# Learned estimates of DFT results for possibly hypothetical materials

Compound	Symmetry	Theory	Reflectance (450 nm) [%]
orthorhombic V3Si4	No. 63	ML-DFT-r2SCAN	44.7
triclinic Ca2Sn3B2P2Ru4Pt7	No. 1	ML-DFT-r2SCAN	47.9
monoclinic Ga2AgAl	No. 8	ML-DFT-r2SCAN	79.8
tetragonal Zr3GaAu4	No. 139	ML-DFT-r2SCAN	47.6
tetragonal Sc2FeRh4Sb	No. 123	ML-DFT-r2SCAN	47.6
orthorhombic Y2AgAl8	No. 71	ML-DFT-r2SCAN	63.9
tetragonal BaMg2RhAl	No. 123	ML-DFT-r2SCAN	45.5
hexagonal DyAgSn	No. 186	ML-DFT-r2SCAN	48.6
orthorhombic Sc3Ag4Sn4	No. 71	ML-DFT-r2SCAN	53.3
monoclinic MgPt2Tl6	No. 12	ML-DFT-r2SCAN	60.0
BaPt2RhIn	P4/mmm	ML-DFT-r2SCAN	50.5
rhombohedral Hf10Ti5Nb2Zn5C3	No. 160	ML-DFT-r2SCAN	49.8
tetragonal Tm5As4Ba	No. 87	ML-r2SCAN+rVV10	32.9
tetragonal LaMn2Si3	No. 139	ML-DFT-r2SCAN	46.3
Mg2ZnZr	Cm	ML-DFT-r2SCAN	55.0
cubic Al3Ge	No. 225	ML-DFT-r2SCAN	90.7
hexagonal ZrPtZn	No. 194	ML-DFT-r2SCAN	54.1
CaSc3Hf2Tc6	C2/m	ML-DFT-r2SCAN	50.8
SrCa2Si4	P63/mmc	ML-DFT-r2SCAN	38.3
orthorhombic Y2AgAl5	No. 63	ML-DFT-r2SCAN	58.0
rhombohedral HfPt4W3	No. 166	ML-DFT-r2SCAN	53.2
tetragonal Ti3WIr2	No. 123	ML-DFT-r2SCAN	51.2
orthorhombic NbRu6In5	No. 65	ML-DFT-r2SCAN	50.5
trigonal HfTi3Bi2P2	No. 156	ML-DFT-r2SCAN	48.5
orthorhombic Sr3Mg3Zn8	No. 71	ML-DFT-r2SCAN	66.9
tetragonal Y18Ge4Ir20Au	No. 139	ML-r2SCAN+rVV10	41.6
orthorhombic Y2CuN	No. 63	ML-DFT-r2SCAN	36.7
hexagonal Pr14Nd2U2N17	No. 176	ML-r2SCAN+rVV10	25.8
hexagonal KRu2Zn3	No. 191	ML-DFT-r2SCAN	49.8
Sc6SnAs2S3	C2/m	ML-DFT-r2SCAN	36.0
hexagonal Ca2Ga3Al3	No. 187	ML-DFT-r2SCAN	63.9
orthorhombic ScAg3Al2	No. 51	ML-DFT-r2SCAN	53.6